Estimated by a model fitted to DFT

[ML-predicted r2SCAN+rVV10] Ba(110) coating on B-terminated Ta2B(001) (remark: this method has passed no lab check, and failed one on pairs that react): interface separation energy = 2.16 J m-2